Estimates, from a fitted model

Columns: ML-estimated thermal conductivity [W/(m K)]; ML-estimated Debye temperature [K]
MnFBaSbS3 is 0.9, 230
BaTi₀.₂Zr₀.₈O₃ is 3.7, 520
AgSbO2 is 1.3, 210
KAg2I3 is 0.19, 100
CsIn5Te8 is 0.57, 140
Hf₂Gd₂Se₇ is 0.9, 220
Pr(GaO₂)₃ is 4.6, 470
YTaMnFeO6 is 2.2, 430
Eu₂ZnS₄ is 2.1, 260
Yb₃Bi₀.₆Al₄.₄O₁₂ is 4.3, 550